- MoB on 4H-SiC(0001): ML-r2SCAN with HSE06 band edges (remark: this method failed a lab check) n-type Schottky barrier 1.3 eV
- tetragonal Zn3Pt in P-4m2: ML-DFT (r2SCAN) orientation-averaged linear expansion coefficient α(300 K) 15 ppm/K
- orthorhombic RbK2NdO3 in Pmmn, Be substituting for Nd (BeNd): ML-hybrid DFT (HSE06) (remark: further charges may be stable; 4f levels left out) (0/1−) defect level above the top of the valence band 1.3 eV
- LiAlGe(110) [F-43m]/ScNiSb(110) [F-43m] interface, fit 2: ML-r2SCAN+rVV10 with HSE06 band edges hole barrier from LiAlGe into ScNiSb 0.0 eV
- junction between In0.9375Al0.0625As0.5P0.5 and Ge1−xSnx (x = 0.125) on InP(110): ML-HSE06+SOC (remark: this method failed a lab check) hole barrier from In0.9375Al0.0625As0.5P0.5 into Ge0.875Sn0.125 -0.8 eV
- orthorhombic Sr2Si in Pnma, Ir substituting for Sr (IrSr): ML-hybrid DFT (HSE06) (remark: further charges may be stable) (0/1−) defect level above the top of the valence band 0.5 eV
- monoclinic W3RhPt2Ga3 in P2: ML-DFT (r2SCAN) estimated electronic band gap 0.0 eV
- Ba2Pd3PtSn4 in P-4m2: ML-DFT (r2SCAN) shear modulus 20 GPa
- Sc19In8N7 in Fm-3m, Sc and In on each other's sites, charge: 0: ML-DFT (r2SCAN) formation energy of a close antisite pair 3.5 eV
- hexagonal PtSi(0001) surface in P-6m2: ML-RPBE DFT-RPBE adsorption energy E_ads of N 0.1 eV
- orthorhombic ScZrZn3 in Cmcm: ML-DFT (r2SCAN) formation energy per atom -0.3 eV per atom
- double-layer CdCl2: ML-r2SCAN+rVV10 (remark: this method failed a lab check) ideal work of separation 0.18 J/m^2